Surrogate-model predictions for known or invented materials.

Calculations on gadolinium bromotungstate (P-1) with ML-r2SCAN+U yield an electron effective mass of 2.49 m0. Calculations on neutral V_{Hf} in Hf3In5 (P4/nmm) (under hafnium-rich conditions) with ML-DFT (r2SCAN) yield a formation energy E_f of 1.00 eV. Calculations on ScCuRuSn (F-43m) with ML-DFT (r2SCAN) yield an enthalpy of formation of -0.38 eV atom⁻¹. Calculations on HgCd3S4 (P-4m2) (temperature: 300) with ML-r2SCAN+rVV10 yield an average lattice thermal conductivity κ_L at 300 K without isotope scattering (Boltzmann transport equation, r2SCAN) of 1.65 W/(m K). With ML-DFT (r2SCAN), we obtain for Mo17TcS36 (Pc) a high-frequency dielectric constant ε_∞ (r2SCAN) of 12.6. With ML-r2SCAN+D3, we obtain for amorphous Ga19Ge13Se68 (remark: a learned potential made the glass) a formation energy per atom of -0.33 eV atom⁻¹. With ML-DFT (r2SCAN), we obtain for Ir2MnGe (P4/mmm) a shear modulus of elasticity of 94 GPa. With ML-hybrid DFT (HSE06), we obtain for Fe on Nd's site in RbNdMo2O8 (Pbcn) (remark: further charges may be stable; 4f levels left out) a (0/-) level relative to the valence band maximum of 2.99 eV. Calculations on amorphous Sb20As12Te39S29 with ML-r2SCAN with HSE06's shift (remark: a learned potential made the glass; this method failed a lab check) yield a predicted optical band gap (Tauc) of 0.84 eV. Calculations on Zn2CrCd3O8 (R-3) with ML-r2SCAN+U (remark: without LO-TO splitting) yield a highest phonon wavenumber at q = 0 (without LO–TO splitting) of 734 cm⁻¹. With ML-r2SCAN with HSE06 band edges, we obtain for ScNiSi deposited on H-terminated diamond (110) (remark: this method failed a lab check) an n-type Schottky barrier height of 4.82 eV. With ML-DFT (r2SCAN), we obtain for Pd7Ni(111) surface (Fm-3m) a surface energy γ of 1.52 J m⁻². With ML-DFT (r2SCAN), we obtain for PrGeAsO6 (P312) a bulk modulus B_0 of 171 GPa. With ML-DFT-PBEsol, we obtain for SrAl3Si(101) surface (P4/nmm) a work function φ of 3.03 eV. With ML-DFT (r2SCAN), we obtain for SiCH2(01-13) surface (P3m1) (from the bulk band edges) an ionisation energy of 5.85 eV. With ML-r2SCAN+rVV10 with HSE06 band edges, we obtain for Pt3Sn (111) in contact with lithium gallate (100) an n-type Schottky barrier height of 2.27 eV.